Estimates for ideal, clean interfaces

When NiAl(110)/GaN(11−20) is calculated with ML-r2SCAN+rVV10 (remark: this method failed its lab check), the work of interfacial separation per unit area is 1.63 J/m2. When the B2 TbZn(100)/orthorhombic CoAsS(010) interface is calculated with ML-r2SCAN+rVV10 (remark: this method failed a lab check: work of separation), the interface separation energy is 3 J/m2. When the cubic BaSnO3(100)/cubic TlBr(110) interface is calculated with ML-r2SCAN+rVV10, the interface separation energy is 0.61 J/m2. When the body-centered cubic W(110)/cubic PrN(100) interface is calculated with ML-r2SCAN+rVV10 (remark: this method failed a lab check: work of separation), the interface separation energy is 2.46 J/m2.